Neural-network predictions for materials that may not exist (not simulated directly)

We ran ML-r2SCAN with HSE06 band edges on a TiIr/ZnO(0001) stack (remark: this method failed a lab check) and found that its n-type barrier height is -0.62 eV.